Calculated results with some random noise added

Calculations on F on O's site next to Mg on Hf's site in HfO2 in Pca21 with approximate HSE06 (remark: the host may rearrange around F_O–Mg_Hf(+1); the host may rearrange around Mg_Hf(0)) yield a binding energy E_b for (F(O)-Mg(Hf))⁺ formed from F(O)⁺ + Mg(Hf)⁰ (positive means attraction) of 0.78 eV.